Approximate values: calculated results with some random noise added.

Turning to a sulfur-on-nitrogen substitution adjacent to a sulfur-on-nitrogen substitution (S(N)–S(N)) in cubic BN (F-43m), the approximate HSE metastable transition level ε(+2/+1) measured down from the CBM amounts to 0.64 eV.
For an aluminum-on-zirconium substitution adjacent to a nitrogen-on-oxygen substitution (Al(Zr)–N(O)) in monoclinic ZrO2 (P2_1/c), the metastable transition level ε(-1/-2) measured down from the CBM expected from approximate HSE is 3.0 eV.
For a carbon-on-nitrogen substitution adjacent to a lithium-on-gallium substitution (C(N)–Li(Ga)) in wurtzite GaN (P6_3mc) (remark: C_N–Li_Ga can rearrange into a lower defect), the metastable transition level ε(0/-1) measured down from the CBM at the approximate HSE level of theory is about 2.93 eV.
With the approximate HSE functional, the metastable donor ionization energy (+1/0) for a hafnium-on-aluminum substitution adjacent to hydrogen in an interstitial position (Hf(Al)–H(i)) in alpha-Al2O3 works out to 4.6 eV.
For a system consisting of C on O's site next to Hf on In's site in bixbyite In2O3 (Ia-3) (remark: C_O–Hf_In(+2) has rearranged away from the named sites), the approximate HSE metastable transition level ε(+3/+2) measured down from the CBM is 0.2 eV.
Approximate HSE predicts the metastable donor ionization energy (+1/0) for Si on N's site next to Si on N's site in beta-Si3N4 (P63/m) to be 5.0 eV.
The short answer is that the approximate HSE metastable donor ionization energy (+1/0) for fluorine in an interstitial position adjacent to oxygen in an interstitial position (F(i)–O(i)) in zinc-blende Si0.5Ge0.5 (an ordered alloy) is 0.53 eV.
With exchange and correlation described by approximate HSE, the metastable transition level ε(+3/+2) measured down from the CBM for a beryllium-on-gallium substitution adjacent to a carbon-on-oxygen substitution (Be(Ga)–C(O)) in monoclinic Ga2O3 is about 1.31 eV.
For the metastable donor ionization energy (+1/0) of a carbon-on-oxygen substitution adjacent to a lutetium-on-hafnium substitution (C(O)–Lu(Hf)) in baddeleyite-type HfO2, approximate HSE yields 2.82 eV.
The metastable transition level ε(+2/+1) measured down from the CBM that approximate HSE assigns to a germanium-on-gallium substitution adjacent to hydrogen in an interstitial position (Ge(Ga)–H(i)) in wurtzite GaN (P6_3mc) is about -0.05 eV.
In approximate HSE, the metastable transition level ε(-1/-2) measured down from the CBM associated with a fluorine-on-oxygen substitution adjacent to a lanthanum-on-hafnium substitution (F(O)–La(Hf)) in tetragonal HfSiO4 (I4_1/amd) (remark: the host may rearrange around F_O–La_Hf(-2)) is 1.8 eV.
Approximate HSE metastable transition level ε(-4/-5) measured down from the CBM for a tantalum-on-hafnium substitution adjacent to an oxygen-site vacancy (Ta(Hf)–V(O)) in monoclinic ordered Hf0.5Zr0.5O2 (Pc, an ordered alloy) (remark: some electrons of Ta_Hf–v_O(-5) may be the host's own; Ta_Hf–v_O(-5) may not be converged): -0.20 eV.
Q: What is the approximate HSE metastable transition level ε(-2/-3) measured down from the CBM for a gallium-on-zirconium substitution adjacent to a tantalum-on-zirconium substitution (Ga(Zr)–Ta(Zr)) in monoclinic ZrO2 (remark: some electrons of Ga_Zr–Ta_Zr(-3) may be the host's own)? A: about -0.08 eV.
The short answer is that the approximate HSE metastable transition level ε(+2/+1) measured down from the CBM for a fluorine-on-oxygen substitution adjacent to a fluorine-on-oxygen substitution (F(O)–F(O)) in tetragonal HfSiO4 (I4_1/amd) is 1.59 eV.
